{"formula": "BiScO3/AgTaO3 on Sr0.5Pb0.5Zr0.5Sn0.5O3(001)", "xc": "an ML model of a dielectric-dependent hybrid + spin-orbit coupling", "remark": "this method failed a lab check", "conduction band lineup (AgTaO3 measured from BiScO3) [eV]": -0.26}
{"formula": "interface between Mo3Ir and HfSiO4", "xc": "ML-DFT (r2SCAN)", "remark": "a learned potential made the glass", "unrelaxed work of separation [J m-2]": 1.77}
{"formula": "amorphous aluminum zirconium tantalum oxide (Al0.9Zr0.08Ta0.02O1.56)", "xc": "ML-r2SCAN with HSE06's shift", "remark": "a learned potential made the glass; this method failed a lab check", "estimated E_Tauc [eV]": 5.57}
{"formula": "rhombohedral ordered Mg0.5Zn0.5TiO3", "sg": "R3, rhombohedral", "xc": "ML-r2SCAN+rVV10", "bulk modulus K [GPa]": 187}
{"formula": "amorphous Y45Si44La11 oxynitride with 18% N", "xc": "an ML model of a learned potential", "specific mass [g/cm^3]": 4.37}
{"formula": "monoclinic In2AlP3", "sg": "Cc, monoclinic", "xc": "ML-r2SCAN+rVV10", "modulus of elasticity in shear [GPa]": 38.8}
{"formula": "crystalline Hf3Ta on amorphous Al2O3", "xc": "ML-DFT (r2SCAN)", "remark": "a learned potential made the glass; this method failed a lab check", "effective metal work function [eV]": 3.67}
{"formula": "LaSe/AlN (0001) interface", "xc": "ML-r2SCAN with HSE06 band edges", "remark": "this method failed a lab check", "n-type SBH [eV]": 0.78}
{"formula": "triclinic Ba2LaGaTe5", "sg": "P-1, triclinic", "case": "Fe_La", "xc": "ML-r2SCAN with HSE06 band edges", "remark": "further charges may be stable", "(+1/0) thermodynamic transition level above the valence band edge [eV]": 0.14}
{"formula": "Pm-3m TiRu(110) on Cmcm CaSO4(001)", "xc": "ML-r2SCAN+rVV10 with HSE06 band edges", "remark": "this method failed a lab check", "n-type SBH [eV]": 2.94}
{"formula": "Zn12InAl3Sb8Te10", "sg": "P1", "case": "(22-1) surface", "xc": "ML-r2SCAN+rVV10", "surface formation energy [J m-2]": 0.54}
{"formula": "fcc Rh (111)/rhombohedral BiI3 (01-12) contact", "xc": "ML-r2SCAN+rVV10 with HSE06 band edges", "remark": "this method failed a lab check", "n-type SBH [eV]": 0.50}